Crystal & Symmetry & Functional & Electron mass (along c) [m_e] \\
\hline
Na$_6$OF$_4$ & R-3c & ML-r2SCAN+rVV10 & 0.5 \\
Sr3CrN4 & Pmn21 & ML-r2SCAN & 2.0 \\
Rb$_2$HfCr$_3$O$_{12}$ & R-3m & ML-r2SCAN & 7 \\
ZnBeSe$_2$ & I-42d & ML-r2SCAN & 0.3 \\
PaTa$_3$NbV$_7$O$_{26}$ & Fmm2 & ML-r2SCAN+rVV10 & 5 \\
Ba$_2$Y$_2$Ge$_4$O$_{11}$ & Cmmm & ML-r2SCAN+U & 0.5 \\
Sr$_2$MgWO$_6$ & P2$_1$/c & ML-r2SCAN+U & 1.4 \\
cavoite (CaV$_3$O$_7$) & - & ML-r2SCAN+U & 11 \\